Estimates, from a fitted model

For each compound: ML-estimated volume per atom [Å³]; ML-estimated T_m [kelvin]; ML-estimated thermal conductivity [W/(cm K)]
CuF is 13.4 870 0.023
Fe₂S₃ is 15.9 1200 0.051
Eu₆Co₃Ge₆S₁₉O₆ is 21 1300 0.016
Ca₃In₂As₄ is 26 1500 0.019
HCl3O8 is 14.3 250 0.019
CsTaGe3S9 is 26 1200 0.009
Ba₆Na₂Ni₂Ru₂O₁₇ is 14.1 1500 0.016
Ba2Hg2Te3O12 is 15.1 1300 0.016
AlPd₃ is 14.3 1600 0.44
CaTlAu is 24 1100 0.22
Rb3H9Au11N3 is 17.4 660 0.012
HoMn₂Si₁.₉P₀.₁ is 15.7 1800 0.12
AlBAs₂H₅S₉N is 18.6 580 0.015
CsInCl4 is 33 700 0.0076
K₂SnMo₃O₁₂ is 16.6 1100 0.023
hexagonal Pd₂Fe (P6₃/mmc) is 14.1 1600 0.63
La₀.₅₃Sr₀.₄₇B₆ is 10.1 2700 0.42
B₁.₂₅Te₁.₀₄Sb₀.₇₅S₁.₉₆ is 25 750 0.019
Cs0.72Rb0.08Fe1.6Se2 is 27 1100 0.013
Ba₂Tm₂Fe₄O₁₁ is 12.5 1800 0.033
BaHOF is 14.9 1000 0.023
orthorhombic ZrH₃Pd (Cmcm) is 8.8 1200 0.19
Na₂Fe₂Te₃S₁₂ is 24 720 0.013
DyGa9Fe4Si6 is 14.9 1200 0.071